Rough figures, taken from calculations and perturbed at random

Calculations on interstitial Fe diffusion in WSe<sub>2</sub> (P6<sub>3</sub>/mmc, #194) (bulk 2H, 1+ charge state, unpaired electrons: 3) with approximate hybrid DFT (HSE06) yield a migration barrier (within the (0 0 1) plane) of 0.72 eV.
Calculations on Mg migration by the interstitial mechanism in SiO2 (P3221) (α-quartz, charge +2) with approximate hybrid DFT (HSE06) yield a migration barrier (along [0 0 1]) of 0.09 eV.
Calculations on vacancy-mediated Sc diffusion on the Ga sublattice in GaAs (F-43m, #216) (zinc-blende, 3- charge state) with approximate hybrid DFT (HSE06) yield a migration barrier (in all three dimensions) of 2.39 eV.
Calculations on Na migration by the interstitial mechanism in ZrO2 (P21/c) (monoclinic, charge +1) with approximate DFT (r2SCAN) yield a migration barrier (within the (-1 0 2) plane) of 2.7 eV.
With approximate DFT (r2SCAN), we obtain for vacancy-mediated Si diffusion on the Y sublattice in YOF (R-3m, #166) (rhombohedral, 2- charge state) a migration barrier (within the (0 0 1) plane) of 3.23 eV.
With approximate DFT (r2SCAN), we obtain for vacancy-mediated Se diffusion on the P sublattice in GaP (F-43m, #216) (zinc-blende, 2- charge state) a migration barrier (in all three dimensions) of 2.82 eV.
With approximate DFT (r2SCAN), we obtain for In migration by the vacancy mechanism in BeO (P63mc) (wurtzite, on Be's site, paired with a vacancy of Be, charge -1) a migration barrier (within the (0 0 1) plane) of 2.32 eV.
Calculations on Ti migration by the interstitial mechanism in AlN (P63mc) (wurtzite, charge +2, unpaired electrons: 2) with approximate DFT (r2SCAN) (remark: r2SCAN's barrier changed by +0.32 eV from the smaller supercell to the larger, so it may not be converged in the cell's size; The lowest form's or the saddle's largest moves, in the smaller cell and then in HSE06, add up to over 0.8 Å, so HSE06's value is less sure) yield a migration barrier (within the (0 0 1) plane) of 2.27 eV.
Calculations on Au migration by the interstitial mechanism in SiGe (F-43m) (ordered zinc-blende, charge +1) with approximate DFT (r2SCAN) yield a migration barrier (in all three dimensions) of 0.84 eV.
With approximate hybrid DFT (HSE06), we obtain for interstitial Pt diffusion in Sc<sub>2</sub>O<sub>3</sub> (Ia-3, #206) (bixbyite, 2+ charge state) a migration barrier (in all three dimensions) of 1.4 eV.
With approximate DFT (r2SCAN), we obtain for interstitial In diffusion in BN (F-43m, #216) (zinc-blende, 3+ charge state) (remark: In r2SCAN a form with the displaced host atom further from the guest, or the host further rearranged, lies up to 0.3 eV below the lowest compact form) a migration barrier (in all three dimensions) of 4.44 eV.
With approximate DFT (r2SCAN), we obtain for In migration by the vacancy mechanism in TiSi2 (Fddd) (C54, on Ti's site, paired with a vacancy of Ti) a migration barrier (along [1 0 1]) of 4.07 eV.
With approximate DFT (r2SCAN), we obtain for vacancy-mediated Ti diffusion on the Ni sublattice in NiSi (Pnma, #62) (orthorhombic) (remark: The lowest form has the vacancy as far from the guest as the definition allows, so they may repel, and be kept together only by the definition) a migration barrier (along [0 1 0]) of 2.15 eV.
With approximate hybrid DFT (HSE06), we obtain for interstitial Hf diffusion in ZnS (F-43m, #216) (zinc-blende, 4+ charge state) (remark: In r2SCAN a form with the displaced host atom further from the guest, or the host further rearranged, lies up to 0.3 eV below the lowest compact form) a migration barrier (in all three dimensions) of 0.65 eV.
With approximate hybrid DFT (HSE06), we obtain for interstitial Ti diffusion in ZrSiO<sub>4</sub> (I4<sub>1</sub>/amd, #141) (zircon-type, 4+ charge state) (remark: In r2SCAN a form with the displaced host atom further from the guest, or the host further rearranged, lies up to 0.6 eV below the lowest compact form) a migration barrier (along [0 0 1]) of 0.73 eV.
Calculations on interstitial Co diffusion in HfO<sub>2</sub> (Pca2<sub>1</sub>, #29) (polar orthorhombic, 3+ charge state) with approximate DFT (r2SCAN) (remark: At the highest saddle the closed shell isn't the lowest electronic state; If the spin changes on the way, to 4 unpaired electrons, the barrier in r2SCAN could be as low as 2.86 eV; If the spin changes on the way, to 4 unpaired electrons, the barrier in HSE06 could be as low as 2.84 eV; If the spin changes on the way, to 2 unpaired electrons, the barrier in r2SCAN in the smaller cell could be as low as 3.11 eV) yield a migration barrier (along [0 0 1]) of 3.46 eV.